Neither calculated nor measured, every value below is a machine-learned model's estimate of what the named method would find. Some random noise has been added.

The predicted relaxed work of separation for Mo(110) on Co-terminated FeSi-structured CoSi(111) with 7.0 atoms/nm² of Al between them (remark: not checked against measurements), using ML-predicted DFT (r2SCAN), is about 2.97 J m-2.
The ML-predicted DFT (r2SCAN) functional places the relaxed film-substrate work of separation for the interface between Pt3Sn(111) and wolframite-structured InTaO4(010) containing a sheet density of 1.1e15 H atoms per cm² (remark: not checked against measurements) at 0.7 J m-2.
Method: ML-predicted DFT (r2SCAN); property: relaxed work of separation; structure: TiN(001) on Al2O3(0001) (corundum type) with an amount of H equivalent to 0.17 ML where the two meet (remark: not checked against measurements); value: 0.0 J m-2.
The ML-predicted r²SCAN+rVV10 prediction for the relaxed separation work (lower of the values for leaving the impurity on the film or on the substrate) of a film of Sn(100) on Mo-terminated CuAl2-structured Mo2B(001) with 8.2e14 Ti atoms per square centimetre at the interface (remark: this method has passed no lab check, and failed one on pairs that react) is 3.1 J m-2.
For reference, the ML-predicted DFT (r2SCAN) film-substrate work of separation (including relaxation, with the impurity remaining on the surface where it is more stable) for Ti-terminated Mn5Si3-structured Ti5Si3(0001) coated with TiAl(101), with B at a dose of 8.4e14 cm^-2 at the boundary (remark: not checked against measurements) is 3.6 J m-2.
Within the ML-predicted r²SCAN+rVV10 approximation, the relaxed work of separation (cost per unit area of detaching the film, with the impurity on the more favourable face) for the Na(110)/TaN(001) (rock salt type) boundary decorated with B impurities at 7.8e14 cm⁻² (remark: this method has passed no lab check, and failed one on pairs that react) takes the value about 2.02 J m-2.
Going by ML-predicted r²SCAN+rVV10, the relaxed work of adhesion for the interface between Cu(111) and Ga2O3(100) (β-gallia type) containing 3.8e14 F atoms per square centimetre (remark: this method failed a lab check: a work of adhesion's change between two substrates) should be about 0.7 J m-2.
Note that the ML-predicted DFT (r2SCAN) relaxed separation work (lower of the values for leaving the impurity on the film or on the substrate) for the Pb(001)/ζ-Fe2N-structured Mo2C(111) boundary decorated with a sheet density of 2.7e14 S atoms per cm² (remark: not checked against measurements) is 0.69 J m-2.
With exchange and correlation described by ML-predicted DFT (r2SCAN), the work of separation (relaxed, with the impurity staying on whichever surface gives the lower energy) for an interface holding F impurities at 2.4e14 cm⁻² between Os(0001) and caesium chloride-structured RuSi(110) (remark: not checked against measurements) is 2.2 J m-2.
